However they are worded, all statements below give machine-learned estimates of the named method's results, not calculations or measurements. Some random noise has been added.

We report the ML-predicted r2SCAN segregation energy per atom (most stable interface position minus a position inside the semiconductor) for a substitutional In atom at the ZrC/Si(111) interface (remark: an idealized interface) as -1.2 eV.
In the ML-predicted r2SCAN description of an extra Ta atom between lattice sites at the junction of AuSn and Si(001) (remark: an idealized interface), the minimum segregation energy (interface minus semiconductor interior, at the most favourable site) is about -1.50 eV.
For substitutional Al on the Si site at the interface of Si(001) with an overlayer of LaC2 (relaxed from COD 4124622) (remark: an idealized interface), the best-site segregation energy at the ML-predicted r2SCAN level of theory is about -0.8 eV.
For a system consisting of one Zr atom in an interstitial position at the buried interface of Cu-covered Ge(110) (remark: an idealized interface), the ML-predicted r2SCAN segregation energy (dopant energy at the best interface site minus that inside the semiconductor) is -2.0 eV.
The ML-predicted r2SCAN result for the best-site segregation energy (interface minus semiconductor interior) of an interstitial N atom at the interface of Gd on SiGe(110) (remark: an idealized interface) is about -3.6 eV.
The segregation energy (best interface site versus semiconductor bulk, negative values favour pile-up) obtained with ML-predicted r2SCAN for one Cr atom in an interstitial position where amorphous Ti0.8Si0.2O2 meets SiGe(001) (remark: an idealized interface; a learned potential made the glass) is about -0.5 eV.
Using ML-predicted r2SCAN, we find that the segregation energy (negative when the best interface site is more stable than a site inside the semiconductor) for the YSi (CrB type)/SiGe(001) heterointerface hosting the P_Si substitutional defect (remark: an idealized interface) is -2.0 eV.
In this work, the interfacial segregation energy (energy at the preferred interface site, taking the semiconductor interior as zero) for the Li/Ge(111) heterointerface hosting a single Sn atom replacing Ge (remark: an idealized interface) at the ML-predicted r2SCAN level is -0.6 eV.
For a system consisting of an extra Ti atom between lattice sites at the boundary between SiGe(110) and a film of TiSi (remark: an idealized interface), the ML-predicted r2SCAN segregation energy (best interface site versus semiconductor bulk, negative values favour pile-up) is -2.3 eV.
This section concerns one O atom in an interstitial position at the buried interface of VPt-covered SiGe(110) (remark: an idealized interface), whose minimum segregation energy (interface minus semiconductor interior, at the most favourable site) in ML-predicted r2SCAN is -1.1 eV.
The interfacial segregation energy (energy at the preferred interface site, taking the semiconductor interior as zero) that ML-predicted r2SCAN assigns to an extra Ag atom between lattice sites at the interface of Zr3Ga2 on Si(001) (remark: an idealized interface) is about -0.66 eV.
The ML-predicted r2SCAN number for the best-site segregation energy (interface minus semiconductor interior) of the Fe_i defect where Hf4CuSi4 meets Si(110) (remark: an idealized interface) is -2.85 eV.
Based on ML-predicted r2SCAN, the segregation energy (minimum dopant energy over interface sites minus its energy within the semiconductor) for an interface between Ni3Si and Ge(111) containing the As_Ge substitutional defect (remark: an idealized interface) is estimated at about -1.1 eV.
The segregation energy (dopant energy at the best interface site minus that inside the semiconductor) that ML-predicted r2SCAN assigns to interstitial Pt at the junction of NbRh3 (relaxed from COD 1539040) and Si(001) (remark: an idealized interface) is about -1.8 eV.
